# Output of a DFT surrogate for real and hypothetical materials

We ran ML-RPBE on the (100) surface of GaReGeAsRu4 (P1) and found that its adsorption energy of atomic hydrogen at the GGA-RPBE level is -0.34 eV.
When the (-111) surface plane of calcium niobium oxide (Ca7Nb6O21) (P-1) is calculated with an ML model of the study of adsorption in HSE06 (starting from r2SCAN's structures), the ΔE_ads(CO) at the HSE06 level is -1.13 eV.
We ran ML-RPBE on intermetallic Y2NiZn2 (100) (C2/m) and found that its adsorption energy of atomic hydrogen at the GGA-RPBE level is -0.55 eV.
We ran ML-RPBE on ordered BaPt3Ge0.5Si0.5 (001) (C2/m) and found that its CO adsorption energy (RPBE) is -1.56 eV.
When the (001) surface of CoAlB (P4/mbm) is calculated with an ML model of the study of adsorption in HSE06 (starting from r2SCAN's structures), the E_ads(S) from HSE06 is -2.10 eV.
We ran ML-RPBE on intermetallic DyMgRh (11-21) (P-62m) and found that its CO adsorption energy (RPBE) is -1.43 eV.
When intermetallic Y2IrAl8 (111) (P4/mmm) is calculated with an ML model of the study of adsorption in HSE06 (starting from r2SCAN's structures), the E_ads(S) from HSE06 is -2.35 eV.
When the (001) surface of U4FeSi3 (Pmm2) is calculated with ML-RPBE, the adsorption energy of atomic sulfur at the GGA-RPBE level is -2.36 eV.
When the (112) surface of YPtGa3 (I-4m2) is calculated with ML-RPBE, the adsorption energy of atomic oxygen at the GGA-RPBE level is -0.79 eV.
We ran an ML model of the study of adsorption in HSE06+D4 (starting from r2SCAN's structures) on the (11-21) surface of TiRhSi (P-62m) and found that its ΔE_ads(CO) at the HSE06-D4 level is -2.12 eV.
We ran an ML model of the study of adsorption in HSE06 (starting from r2SCAN's structures) on Ti2NbCN2 (11-22) (P6_3mc) and found that its E_ads(H) from HSE06 is -0.89 eV.
When Ca4Mg5Ga5As6N4 (10-1) (Cm) is calculated with an ML model of the study of adsorption in HSE06+D4 (starting from r2SCAN's structures), the H* adsorption energy ΔE_ads (hybrid DFT, HSE06+D4) is -0.78 eV.
We ran ML-r²SCAN on the (001) surface plane of samarium zirconium telluride (Sm2ZrTe5) (Pnma) and found that its *COOH adsorption energy ΔE from r2SCAN is -0.51 eV.
We ran ML-RPBE on the (11-20) surface plane of yttrium indium telluride (Y3InTe6) (R3m) and found that its adsorption energy of atomic hydrogen at the GGA-RPBE level is 0.43 eV.
We ran ML-r²SCAN on the (0001) surface plane of hafnium tin boride (Hf5Sn3B) (P6_3/mcm) and found that its *CO adsorption energy ΔE from r2SCAN is -3.12 eV.
When the (11-20) surface plane of yttrium bismuth telluride (YBiTe3) (R3m) is calculated with an ML model of the study of adsorption in HSE06+D4 (starting from r2SCAN's structures), the F* adsorption energy ΔE_ads (hybrid DFT, HSE06+D4) is -1.04 eV.